Machine-learning estimates, not calculations

Fm-3m NdTe(100) on P63mc ZnO(10-10) by ML-estimated r²SCAN+rVV10 (remark: this method failed a lab check: work of separation) -> work of separation 1.3 J/m²
P-4m2 AlGaAs2(112) [zincblende (110)] on Imma NiFe2O4(100) [spinel (110)] by ML-estimated r²SCAN+rVV10 -> work of separation 1.71 J/m²
orthorhombic TiGe₂(010) grown on trigonal CaCd₂P₂(0001) by ML-estimated r²SCAN+rVV10 (remark: this method failed a lab check: work of separation) -> work of separation 0.93 J/m²
Pm-3m HoTl(111) on R-3m Pt2Te3(0001) by ML-estimated r²SCAN+rVV10 -> work of separation 1.59 J/m²
hexagonal SrPd₅(0001) grown on tetragonal ThOS(001) by ML-estimated r²SCAN+rVV10 (remark: this method failed a lab check: work of separation) -> work of separation 1.8 J/m²
CuZn(110) bonded to Ti-terminated Ti₂GaC(0001) by ML-estimated r²SCAN+rVV10 (remark: this method has passed no lab check, and failed one on pairs that react) -> work of separation 3.96 J/m²
P63mc MoN(11-20) on P-6m2 LiPd(10-11) by ML-estimated r²SCAN+rVV10 -> work of separation 3.2 J/m²
fcc Rh(111) grown on tetragonal YB₄(110) by ML-estimated r²SCAN+rVV10 -> work of separation 4.26 J/m²
trigonal Ta₂C(011̄1) grown on orthorhombic InS(101) by ML-estimated r²SCAN+rVV10 (remark: this method failed a lab check: work of separation) -> work of separation 2.33 J/m²
fcc Cu(100) grown on cubic Mg₂Sn(110) by ML-estimated r²SCAN+rVV10 (remark: this method failed a lab check: work of separation) -> work of separation 1.95 J/m²
orthorhombic SrSn(010) grown on B2 ErMg(111) by ML-estimated r²SCAN+rVV10 -> work of separation 1.26 J/m²
P6/mmm YCu5(11-21) on I41/amd Sn(110) by ML-estimated r²SCAN+rVV10 -> work of separation 2.42 J/m²
tetragonal YB₄(001) grown on hexagonal CdS(112̄0) by ML-estimated r²SCAN+rVV10 (remark: this method failed a lab check: work of separation) -> work of separation 2.14 J/m²
Pt₃Sn(111) bonded to HfSi₂(111) by ML-estimated r²SCAN+rVV10 (remark: this method has passed no lab check, and failed one on pairs that react) -> work of separation 3.23 J/m²
fcc Au(111) grown on orthorhombic PtSi(100) by ML-estimated r²SCAN+rVV10 -> work of separation 2.35 J/m²
tetragonal Ti₄O₅(100) grown on hexagonal Zr₅Si₃(0001) by ML-estimated r²SCAN+rVV10 -> work of separation 2.76 J/m²
C2/m NbSb2(001) on Fm-3m ScSb(100) by ML-estimated r²SCAN+rVV10 -> work of separation 1.54 J/m²
P4/nmm TaMoN(001) on Pmn21 Cu2MgSiS4(010) by ML-estimated r²SCAN+rVV10 (remark: this method failed a lab check: work of separation) -> work of separation 0.91 J/m²
cubic BaO(100) grown on monoclinic HfSe₃(101) by ML-estimated r²SCAN+rVV10 -> work of separation 0.4 J/m²
Pnma PtGe(101) on Pbcn W2C(101) by ML-estimated r²SCAN+rVV10 -> work of separation 3.65 J/m²
rock-salt LiF(100) grown on orthorhombic PbO(100) by ML-estimated r²SCAN+rVV10 -> work of separation 0.29 J/m²
Pm-3m CoAl(111) on P63/mmc Ti2InN(0001) by ML-estimated r²SCAN+rVV10 -> work of separation 5.07 J/m²
Ru(0001) bonded to ZnGa₂O₄(001) by ML-estimated r²SCAN+rVV10 (remark: this method failed a lab check: a work of adhesion's change between two substrates) -> work of separation 1.59 J/m²
Pnma Ni2Si(001) on P63/mmc Ti(0001) by ML-estimated r²SCAN+rVV10 -> work of separation 4.82 J/m²